Learned estimates of DFT results for real and hypothetical materials (not calculations)

When monoclinic Zn₅In₄Ga₂Co₂Ru₂ [Pm, No. 6] is calculated with ML-r2SCAN meta-GGA, the free-carrier plasma frequency is 2.8 eV. We ran ML-r2SCAN+U on cubic Rb₂KMoF₆ [Fm3̄m, No. 225] and found that its B0 is 39 GPa. When bilayer WCu2Se4 is calculated with ML-r2SCAN+rVV10 (remark: this method failed a lab check), the separation work is 0.31 J m-2. We ran ML-r2SCAN+rVV10 with HSE06 band edges on rhombohedral Bi₃Se₄(0001)/rhombohedral MgAl₂Se₄(0001) (remark: this method failed a lab check) and found that its n-type SBH is 1.2 eV.